Surrogate-model predictions

{"formula": "tetragonal W5Si3(110) on fcc Pd(111)", "xc": "ML-estimated r2SCAN+rVV10", "work of separation per unit area [J/m2]": 4.8}
{"formula": "P6/mmm TaB2(10-12) on Fm-3m Ag(100)", "xc": "ML-estimated r2SCAN+rVV10", "work of separation per unit area [J/m2]": 2.5}
{"formula": "delafossite PtCoO2(01-12) on hexagonal Ti2AlC(0001)", "xc": "ML-estimated r2SCAN+rVV10", "work of separation per unit area [J/m2]": 5.1}
{"formula": "cubic HfRu(100) on tetragonal Zr5Te4(100)", "xc": "ML-estimated r2SCAN+rVV10", "work of separation per unit area [J/m2]": 2.7}
{"formula": "orthorhombic CaNb2O4(100) on orthorhombic PdSe2(001)", "xc": "ML-estimated r2SCAN+rVV10", "work of separation per unit area [J/m2]": 1.2}
{"formula": "Rh(001)/MoO2(−101)", "xc": "ML-estimated r2SCAN+rVV10", "remark": "this method has passed no lab check, and failed one on pairs that react", "interface separation energy [J/m2]": 2.2}
{"formula": "orthorhombic FeAl3Si2(001) on anti-Ruddlesden-Popper Ca4P2O(101)", "xc": "ML-estimated r2SCAN+rVV10", "remark": "this method failed a lab check: work of separation", "work of separation per unit area [J/m2]": 1.5}
{"formula": "orthorhombic Cr3C2(100) on rock-salt NdS(100)", "xc": "ML-estimated r2SCAN+rVV10", "work of separation per unit area [J/m2]": 2.4}
{"formula": "orthorhombic Sr2PdO3(101) on rhombohedral TiNb3O6(10-11)", "xc": "ML-estimated r2SCAN+rVV10", "work of separation per unit area [J/m2]": 1.2}
{"formula": "La(001)/InTaO4(−111)", "xc": "ML-estimated r2SCAN+rVV10", "remark": "this method failed a lab check: a work of adhesion's change between two substrates", "interface separation energy [J/m2]": 2.9}
{"formula": "rhombohedral Th3N4(01-15) on cubic AlP(110)", "xc": "ML-estimated r2SCAN+rVV10", "work of separation per unit area [J/m2]": 1.4}
{"formula": "C15 YNi2(100) on rhombohedral Al2O3(11-23)", "xc": "ML-estimated r2SCAN+rVV10", "remark": "this method failed a lab check: work of separation", "work of separation per unit area [J/m2]": 2.6}
{"formula": "hexagonal Co(10-10) on L10 MnPt(001)", "xc": "ML-estimated r2SCAN+rVV10", "work of separation per unit area [J/m2]": 4.3}
{"formula": "hexagonal Ta2GaC(0001) on monoclinic YTaO4(001)", "xc": "ML-estimated r2SCAN+rVV10", "remark": "this method failed a lab check: work of separation", "work of separation per unit area [J/m2]": 2.2}
{"formula": "AlB2-type YbSi2(11-20) on monoclinic BiSe2(10-1)", "xc": "ML-estimated r2SCAN+rVV10", "remark": "this method failed a lab check: work of separation", "work of separation per unit area [J/m2]": 1.1}
{"formula": "rhombohedral LaCuO3(10-14) on cubic KCl(110)", "xc": "ML-estimated r2SCAN+rVV10", "remark": "this method failed a lab check: work of separation", "work of separation per unit area [J/m2]": 0.4}
{"formula": "monoclinic TaSb2(001) on tetragonal Mo5Si3(100)", "xc": "ML-estimated r2SCAN+rVV10", "work of separation per unit area [J/m2]": 3.7}
{"formula": "P-3m1 Sb2Te(0001) on Fm-3m ScSe(100)", "xc": "ML-estimated r2SCAN+rVV10", "work of separation per unit area [J/m2]": 0.7}
{"formula": "hexagonal HfB2(11-20) on η′-Cu6Sn5(001)", "xc": "ML-estimated r2SCAN+rVV10", "work of separation per unit area [J/m2]": 3.4}
{"formula": "hexagonal Tc(10-11) on cubic CoSi2(111)", "xc": "ML-estimated r2SCAN+rVV10", "work of separation per unit area [J/m2]": 4.4}
{"formula": "Pm-3m Ca3PN(110) on Ia-3 AgSbF6(110)", "xc": "ML-estimated r2SCAN+rVV10", "work of separation per unit area [J/m2]": 2.2}
{"formula": "tetragonal W2B(101) on orthorhombic V6Si5(011)", "xc": "ML-estimated r2SCAN+rVV10", "work of separation per unit area [J/m2]": 4.8}
{"formula": "P4/mmm SrNb4O6(001) on I-4 ZnGa2Te4(100)", "xc": "ML-estimated r2SCAN+rVV10", "remark": "this method failed a lab check: work of separation", "work of separation per unit area [J/m2]": 0.9}
{"formula": "P4/nbm BaAl2Te4(100) on P63/mmc MnTe(10-10)", "xc": "ML-estimated r2SCAN+rVV10", "work of separation per unit area [J/m2]": 0.3}
{"formula": "cubic AcH2(111) on monoclinic TaSb2(20-1)", "xc": "ML-estimated r2SCAN+rVV10", "work of separation per unit area [J/m2]": 1.6}
{"formula": "tetragonal TiAl(101) on fcc Co(110)", "xc": "ML-estimated r2SCAN+rVV10", "work of separation per unit area [J/m2]": 4.7}
{"formula": "Fd-3m LiGa(100) on Fm-3m BaSe(100)", "xc": "ML-estimated r2SCAN+rVV10", "remark": "this method failed a lab check: work of separation", "work of separation per unit area [J/m2]": 0.5}
{"formula": "hexagonal Zn(0001) on cubic Mo3Ga(110)", "xc": "ML-estimated r2SCAN+rVV10", "work of separation per unit area [J/m2]": 4}
{"formula": "P4/nmm WO3(001) on Fd-3m Gd2Ti2O7(100)", "xc": "ML-estimated r2SCAN+rVV10", "work of separation per unit area [J/m2]": 1.1}
{"formula": "hexagonal PtSb(10-10) on α-GaGeTe(0001)", "xc": "ML-estimated r2SCAN+rVV10", "remark": "this method failed a lab check: work of separation", "work of separation per unit area [J/m2]": 0.2}
{"formula": "cubic BeSe(100) on rock-salt TbN(100)", "xc": "ML-estimated r2SCAN+rVV10", "work of separation per unit area [J/m2]": 1.9}
{"formula": "orthorhombic InGaN2(100) [wurtzite (11-20)] on orthorhombic Ba3P4(010)", "xc": "ML-estimated r2SCAN+rVV10", "work of separation per unit area [J/m2]": 1}